Estimates for ideal, clean interfaces

| compound | method | remark | result |
|---|---|---|---|
| P-3m1 ZrS2(0001) on Fm-3m Cs2PtCl6(111) | ML-predicted r2SCAN+rVV10 | - | ideal work of separation (W_sep) 0.22 J/m2 |
| Ti₂AlC(0001) (P6₃/mmc)/Pt₂Si(100) (I4/mmm) stack | ML-predicted r2SCAN+rVV10 | - | ideal work of separation (W_sep) 4.68 J/m2 |
| SrNb₄O₆(001) (P4/mmm)/KH(100) (Fm3̄m) stack | ML-predicted r2SCAN+rVV10 | this method failed a lab check: work of separation | ideal work of separation (W_sep) 1.65 J/m2 |
| P63/mmc Hf(0001) on I4/mcm W5Si3(110) | ML-predicted r2SCAN+rVV10 | - | ideal work of separation (W_sep) 4.42 J/m2 |
| P63/mmc Nb2AlC(0001) on P21/c Sr2B2O5(001) | ML-predicted r2SCAN+rVV10 | this method failed a lab check: work of separation | ideal work of separation (W_sep) 1.34 J/m2 |
| ErMg(111) (Pm3̄m)/Rb₂PtC₂(112̄0) (P3̄m1) stack | ML-predicted r2SCAN+rVV10 | this method failed a lab check: work of separation | ideal work of separation (W_sep) 1.49 J/m2 |
| Mg(0001) on TiO2-ended SrTiO3(001) (cubic perovskite structure) | ML-predicted r2SCAN+rVV10 | this method failed a lab check: a work of adhesion's change between two substrates | separation work 1.3 J/m2 |
| Ti₅Si₃(101̄1) (P6₃/mcm)/RbSmSe₂(0001) (R3̄m) stack | ML-predicted r2SCAN+rVV10 | this method failed a lab check: work of separation | ideal work of separation (W_sep) 0.46 J/m2 |
| Co(0001) on a B-terminated AlB₂(0001) substrate | ML-predicted r2SCAN+rVV10 | this method has passed no lab check, and failed one on pairs that react | separation work 4.15 J/m2 |
| Ba₃SnO(100) (Pm3̄m)/Ta₅N₆(101̄0) (P6₃/mcm) stack | ML-predicted r2SCAN+rVV10 | - | ideal work of separation (W_sep) 2.81 J/m2 |
| P-4m2 Si3Ge(110) [diamond structure (100)] on P21/c Ca3WO6(010) | ML-predicted r2SCAN+rVV10 | - | ideal work of separation (W_sep) 1.55 J/m2 |
| KF(100) (Fm3̄m)/ZnAs(100) (Pbca) stack | ML-predicted r2SCAN+rVV10 | - | ideal work of separation (W_sep) 0.23 J/m2 |